In place of calculations or measurements, all entries below give a machine-learned model's estimate of what the named method would yield. Some random noise has been added.

This section concerns the Co interstitial next to interstitial Cu in ZnS (F-43m) (remark: all defects neutral), whose pairwise binding energy in ML-HSE06 is 0.95 eV.
[ML-HSE06] The neutral complex binding energy for a single Mn atom replacing B and Sr on the B sublattice on neighbouring sites in bulk hexagonal BN is 1.41 eV.
System: the nearest-neighbour pair of a single O vacancy and the W interstitial in SrTiO3; functional: ML-HSE06; pair stabilization energy (energy saved by combining two neutral defects into a neutral complex): 1.60 eV.
Q: What is the ML-HSE06 pairing energy (isolated neutral defects minus neutral pair, positive if bound) for zinc-blende BAs in which the As monovacancy has captured an extra Zn atom between lattice sites? A: about 4.40 eV.
The value we adopt for the ML-HSE06 pair stabilization energy (energy saved by combining two neutral defects into a neutral complex) of the nearest-neighbour configuration of the Li interstitial and Bi on the Al sublattice in AlAs (F-43m) is 0.2 eV.
If ML-HSE06 is used for an interstitial Ni atom directly beside the O_F substitutional defect in fluorite CaF2, the resulting binding energy (cost of moving the two defects far apart, all species neutral) is about 6.6 eV.
Property: pair binding strength (energy by which the neutral pair lies below its separate neutral constituents); system: the Pd adatom as a nearest neighbour of Ta substituting for Mo in monolayer MoS2; ML-HSE06 value: about 1.8 eV.
For a defect pair in 4H-SiC with an extra W atom between lattice sites next to interstitial Pd, ML-HSE06 gives the pairing energy (isolated neutral defects minus neutral pair, positive if bound) as 2.89 eV.
Within ML-HSE06, the defect binding energy (pair and separate parts all uncharged, positive means bound) for an interstitial S atom immediately neighbouring Cd substituting for Zr in ZrO2 comes to 2.6 eV.
Question: For In0.5Ga0.5As, with In and Ga in alternate (001) planes (the real alloy is mostly random) with a single La atom replacing In sitting right next to one O atom in an interstitial position, what is the binding energy (cost of moving the two defects far apart, all species neutral) in ML-HSE06? Answer: 1.0 eV.
Based on ML-HSE06, the binding energy for the first-neighbour pair formed by Mn substituting for La and an extra Sc atom between lattice sites in La2O3 (P-3m1) (remark: all defects neutral) is estimated at 2.5 eV.
